Estimates, from a fitted model

ML-estimated energy gap [eV]
K2 S3 Se1, 2.3
YZr0.08Sn0.92F7, 7.3
TlI0.9Br0.1, 2.6
Ca3P2, 1.7
RbSnInSe4, 2.0
Cd2 Cs1 Ga5 Mg2 S12, 3.3
CsTl0.882K0.018Br3 (Fm-3m), 2.0
Li2Sn0.7Ge0.3BaS4, 3.1
Na4Zn(GeSe3)2, 2.5
B6 Br1 Na3 O10, 6.1
Br6 H2 K1 Sb1, 3.1
Ga3.4In0.6H9N7, 3.7
Be0.4Hg0.6S, 2.0
Eu3 S4 Tl2, 1.5
In2Na0.04Cu0.96Te3.5, 0.9
GeTe0.94O0.06, 0.64
Hf0.98Ag0.02F4 (P42/m), 5.9
SiO1.9S0.1, 7.6
CrS0.92Se0.08Br, 1.4
Ca1 P2 Sr2, 2.0
InP3O3.6S5.4, 3.5
As2 Na1 Nb1 O8, 3.6
Cs2TaCuSe4, 2.4
La2CuSe4, 1.4
Br12 Cs4 Sb2 Zn1 (C2/m), 2.4
In0.97Ga0.03As, 0.43
Cu0.67Mn0.33Ga2Se4, 1.7
Hg1 Na2 S4 Si1, 2.8
Mg2Ti0.03Si0.97O4, 6.7
GeS0.82Se0.18, 1.5
Bi1.2Cr0.8O3, 1.6
Sr0.98Ca0.02F2 (Pnma), 10.9